Rough figures, taken from calculations and perturbed at random

At the approximate HSE06 level, one Ti atom in place of a host Hf atom paired with one In atom in place of a host Hf atom at nearest-neighbour distance in monoclinic HfO2 shows a charge-neutral pair binding energy of -0.04 eV.
At the approximate HSE06 level, Mg on Si's site next to S on C's site in 4H-SiC (P63mc) shows a binding energy (positive if they attract) (between neutral defects) of 5.67 eV.